A fitted model's guesses

[ML-HSE06] MgBiAs (P21/c): estimated band gap = 0.09 eV
[ML-HSE06] Lu2Mo4O15 (P-1): estimated band gap = 4.42 eV
[ML-HSE06] Al2MgB4O10 (P21/c): estimated band gap = 8.00 eV
[ML-GW (G0W0 from r²SCAN)] In8Sb8Te21Se3 (P21/c): estimated band gap = 0.91 eV